amorphous La0.6Nb0.4O1.9 / ML-r²SCAN+rVV10 (remark: a learned potential made the glass) / Young's modulus: 78 GPa
amorphous Ge0.11As0.18Se0.71 / ML-r²SCAN+rVV10 (remark: a learned potential made the glass) / Young's modulus: 13.5 GPa
amorphous La0.62Al0.38O1.5 / ML-r²SCAN+rVV10 (remark: a learned potential made the glass) / Young's modulus: 88 GPa
amorphous Sn0.69Ga0.21Zn0.05Ta0.05O1.87 / ML-r²SCAN+rVV10 (remark: a learned potential made the glass) / Young's modulus: 127 GPa
amorphous B–C (75 at.% B and 25 at.% C) / ML-r²SCAN (remark: a learned potential made the glass; the modulus is about 15% above a fully relaxed glass's) / Young's modulus: 254 GPa
amorphous Sr0.52Ba0.48O / ML-r²SCAN+rVV10 (remark: a learned potential made the glass) / Young's modulus: 41.3 GPa
amorphous Ta0.56Ga0.31Pb0.13O1.995 / ML-r²SCAN+rVV10 (remark: a learned potential made the glass) / Young's modulus: 75 GPa
amorphous Na0.55Ge0.37Sn0.08O1.175 / ML-r²SCAN+rVV10 (remark: a learned potential made the glass) / Young's modulus: 51.2 GPa
amorphous In61Hf18Sn13Al8 oxide / ML-r²SCAN+rVV10 (remark: a learned potential made the glass) / Young's modulus: 119 GPa
amorphous Zn61In21Sn15Ga3 oxide / ML-r²SCAN+rVV10 (remark: a learned potential made the glass) / Young's modulus: 105 GPa
amorphous In0.69Zr0.16B0.15O1.58 / ML-r²SCAN+rVV10 (remark: a learned potential made the glass) / Young's modulus: 105 GPa
amorphous Zn0.58Ge0.42O1.42 / ML-r²SCAN+rVV10 (remark: a learned potential made the glass) / Young's modulus: 79 GPa
amorphous In0.55Nb0.38Sn0.07O1.915 / ML-r²SCAN+rVV10 (remark: a learned potential made the glass) / Young's modulus: 97 GPa
amorphous Hf72Si18Zr10 oxide / ML-r²SCAN+rVV10 (remark: a learned potential made the glass) / Young's modulus: 132 GPa
amorphous Zr0.41La0.31Si0.15Nb0.13O1.91 / ML-r²SCAN+rVV10 (remark: a learned potential made the glass) / Young's modulus: 97 GPa
amorphous Zr39Au56Ti5 / ML-r²SCAN (remark: a learned potential made the glass; the modulus is about 15% above a fully relaxed glass's) / Young's modulus: 88 GPa
amorphous Ge0.24Sb0.26Te0.14Se0.36 / ML-r²SCAN+rVV10 (remark: a learned potential made the glass) / Young's modulus: 24.1 GPa
amorphous Zr0.06As0.23Sb0.71 / ML-r²SCAN+rVV10 (remark: a learned potential made the glass) / Young's modulus: 35.4 GPa
amorphous Si58Fe39Li3 oxide / ML-r²SCAN+rVV10 (remark: a learned potential made the glass) / Young's modulus: 64 GPa
amorphous Ti22Se57S21 / ML-r²SCAN+rVV10 (remark: a learned potential made the glass) / Young's modulus: 24.5 GPa
amorphous Al0.49Ta0.12Cu0.05B0.34 / ML-r²SCAN (remark: a learned potential made the glass; the modulus is about 15% above a fully relaxed glass's) / Young's modulus: 160 GPa
amorphous Co0.73Fe0.13B0.14 / ML-r²SCAN (remark: a learned potential made the glass; the modulus is about 15% above a fully relaxed glass's) / Young's modulus: 166 GPa
amorphous Si0.59Ca0.21Na0.16Sr0.04O1.51 / ML-r²SCAN+rVV10 (remark: a learned potential made the glass) / Young's modulus: 62 GPa
amorphous Zn57Si30W13 oxide / ML-r²SCAN+rVV10 (remark: a learned potential made the glass) / Young's modulus: 70 GPa